Crystal & Space group & System & Functional & Remark & Result \\
\hline
TiSn₃O₅ & P4mm & - & ML-DFT (r2SCAN) & - & electron effective mass 1.34 m_e \\
ordered Mg₀.₁₂₅Zn₀.₈₇₅O & P3m1 & Mgᵢ migration, ion charge: 2, path: the easiest & ML-HSE06 on a learned potential's paths & - & migration barrier 1.06 eV \\
Hf3AlN & Cmcm & Al and Hf on each other's sites, charge: 0 & ML-DFT (r2SCAN) & - & energy to exchange two nearby atoms 3.37 eV \\
Cr₂Pd₆Au & Fmmm & - & ML-DFT (r2SCAN) & - & plasma frequency 3.43 eV \\
Nb₁₅Ru & Pm3̄m & (110) facet & ML-DFT (PBEsol) & - & surface energy 2.42 J/m2 \\
amorphous Al₁₉.₈Si₁₅.₃Sr₆.₂O₄₂.₈N₁₅.₈ & - & - & ML-DFT (r2SCAN) & a learned potential made the glass & formation energy -2.54 eV/atom \\
K₈Rb₂Hf₅O₂F₃₀ & P1̄ & - & ML-r²SCAN+rVV10 & - & predicted band gap 3.74 eV \\
CoTa₃(GeO₄)₆ & R3 & - & ML-PBEsol+U & - & electronic permittivity 5.53 \\
antifluorite magnesium silicide & - & Siᵢ migration, path: the easiest & ML-r²SCAN on a learned potential's paths & - & migration barrier 1.21 eV \\
NaLaPa₄O₁₂ & I4/mmm & (001) facet & ML-r²SCAN+rVV10 & - & ionization potential 5.55 eV \\
Ir2Pt3 & R-3m & - & ML-DFT (r2SCAN) & - & formation energy 0.04 eV/atom \\
AgBS₂ & I4̄2d & substitutional antimony on the sulfur site (Sb_S) & an ML model of the study of a defect (r²SCAN, against HSE06's band edges) & further charges may be stable & defect's formation energy in mid-gap, under the growth that favours it 2.44 eV \\